Estimates, from a fitted model

# ML-estimated thermal conductivity [W m⁻¹ K⁻¹]; ML-estimated bulk modulus B [GPa]; ML-estimated elastic modulus E [GPa]
Yb2BaTe4 | 0.86 40 47.7
Si3As4Ru | 7.7 100 157
Ta0.3Nb0.7N1.02 | 46.3 330 516
BaKInF6 (barium potassium indium fluoride) | 1.75 39 51
sodium metaantimonite (NaSbO2) (Fm-3m) | 2.78 36 52
Ba4Hf3Ni4 intermetallic | 3.03 34 36.5
AgBiSF | 0.66 55 44.9
RuC0.192S1.728 | 6.9 140 189
TaMg2 intermetallic (I41/a) | 18.6 80 108
MnFS3 | 2.08 32 43.6
Sr3.73Tb0.27Bi3 (I-43d) | 0.60 36 45.2
BeGeP2 | 56 90 159
Hf0.8Ti0.2Se2 (hafnium titanium selenide) | 2.99 38 56
PrSbS4 | 1.22 47 52
NaZn(CrO4)F | 2.14 55 71
Zr0.8Y0.2O1.91 | 2.06 170 223
Rb3Ca5Si2Sb6As | 1.03 29 39.5
ScReIn | 16.5 120 159
GeNb2O6 | 2.62 130 159
Nb0.5P0.5F5 | 1.28 10 20.6
CdSb2 | 2.11 34 42.6
As2IrC3O3F13 (P-1) | 1.16 11 15.3
PdFeSb (palladium iron antimonide) | 11.0 110 91
Li3AgS2 | 2.19 42 60
Li0.55Ag0.4GdTe1.75Se0.25 | 0.67 43 56
CaGeN2Yb0.02S0.027Se0.003 | 8.2 120 154
Hf3Sc2Fe2O12 (hafnium scandium iron oxide) | 4.47 170 215
Sn0.69Co1.31CuS4 (tin cobalt copper sulfide) | 2.30 90 97
Zn4DyB3O10 | 3.05 130 125
GaCO3F | 3.42 65 111
NaLaTeO | 2.45 47 59
Ti0.63Zr0.37CoSb | 13.4 130 195